Machine-learned estimates follow: all values approximate what the named method would give, and none is a calculation or measurement. Some random noise has been added.

The ML-estimated DFT-HSE06 functional places the E_bind for neutral defects (positive = bound) for a Pd–Ni defect pair (Pd_Ti–Ni_Ti) in anatase TiO2 at 0.5 eV.
For a system consisting of Al on Ge's site next to H on Ge's site in zinc-blende SiGe (F-43m, an ordered alloy), the ML-estimated DFT-HSE06 binding energy Eb (energy released on pairing) for neutral defects is about 0.6 eV.
Entry for the interface between Cu (111) and ZnTiO3 (0001) (ilmenite structure) containing oxygen at a dose of 1.1e15 cm^-2 (remark: this method failed a lab check: a work of adhesion's change between two substrates): ML-estimated r2SCAN+rVV10 work of separation = about 0.9 J m⁻².
[ML-estimated DFT-HSE06] The interstitial trapping energy (energy before capture minus energy after, neutral charge states throughout) for a vacant site bordered by three Ge in substitutional positions in diamond cubic Si with scandium at an interstitial site attached is 3.1 eV.
